# Predictions of a model fitted to DFT (not simulated directly)

crystal; functional; remark; conduction band offset of InAs₀.₈₁₂₅Sb₀.₁₈₇₅ with respect to In₀.₂₅Ga₀.₇₅As [eV]
InₓGa₁₋ₓAs (x = 0.25)/InAs₁₋ₓSbₓ (x = 0.1875) interface on InP(001); ML-HSE06+SOC; this method failed a lab check; -0.19